Note: every value here is a machine-learned estimate of the named method's result; none was calculated or measured. Some random noise has been added.

Density functional theory with ML-estimated HSE06 puts the neutral-state binding energy for a single Ni atom replacing Ge next to Al occupying one Si site in SiGe at 0.1 eV.
Checked the ML-estimated HSE06 incremental binding energy (separate cluster and interstitial minus the combined complex, all neutral) for the Cu_i defect attached to a dopant-vacancy complex of composition Sb2V in silicon and got about 3.10 eV.
For germanium containing interstitial Fe attached to the vacancy-centred Bi4V cluster (remark: all defects neutral), we find the ML-estimated HSE06 incremental interstitial binding energy to be about 0.4 eV.
Evaluating the incremental binding energy (separate cluster and interstitial minus the combined complex, all neutral) for interstitial Au attached to a single B2V defect in germanium with ML-estimated HSE06 gives 4.7 eV.
ML-estimated HSE06 trapping energy (energy released when the neutral cluster binds one more neutral interstitial) for the Pd interstitial added to the vacancy-centred TeV cluster in silicon: 3.5 eV.
